Estimates only: a machine-learned model predicted what each named method would give, and no value below is a calculation or measurement. Some random noise has been added.

The ML-estimated DFT-HSE06 value of the binding energy (neutral pair from neutral constituents, positive = bound) for a phosphorus–sulfur defect pair (P_O–S_i) in quartz (SiO2) (P3_221) is 2.1 eV.
The short answer is that the ML-estimated DFT-HSE06 pairing energy (neutral pair from neutral constituents, positive means attraction) for a chlorine–palladium defect pair (Cl_{O}–Pd_{i}) in anatase TiO2 is -0.2 eV.
For the solute segregation energy (energy with the dopant at its preferred interface site less that with it in the semiconductor) of the Zn0.7Zr0.3O1.3/Si(001) interface with one tellurium atom in place of a host Si atom (remark: an idealized interface; a learned potential made the glass), ML-estimated DFT-r2SCAN yields -0.5 eV.
The value we adopt for the ML-estimated DFT-r2SCAN interface segregation energy (lowest-energy interface site minus semiconductor bulk site) of an extra palladium atom between lattice sites at the junction of IrO2 and Si(110) (remark: an idealized interface) is about -0.5 eV.
Note on a film of Al(001) on MgO(001) (rock salt type) with an amount of fluorine equivalent to 0.20 ML at the interface (remark: this method failed a lab check: a work of adhesion's change between two substrates): relaxed work of adhesion with ML-estimated r²SCAN+rVV10 is 0.7 J m-2.
Density functional theory with ML-estimated DFT-HSE06 puts the binding energy (positive if they attract) (between neutral defects) for a defect pair of a Ti interstitial and Cl incorporated on the O sublattice in anatase TiO2 at -0.72 eV.
In the case of the Na-Ti pair (Naᵢ–Ti(C)) in diamond (carbon), the E_b (positive = bound) for neutral defects from ML-estimated DFT-HSE06 is 2.8 eV.
Estimated association energy (energy released on pairing) for neutral defects for a nearest-neighbor Bi_Ga–Niᵢ pair in wurtzite GaN (ML-estimated DFT-HSE06): 1.6 eV.
Going by ML-estimated DFT-r2SCAN, the film-substrate work of separation (including relaxation, with the impurity remaining on the surface where it is more stable) for Ir(111) deposited over oxygen at a coverage of 0.78 ML on Ti-terminated Ti2AlN(0001) (211 MAX type) (remark: not checked against measurements) should be 0.1 J m-2.
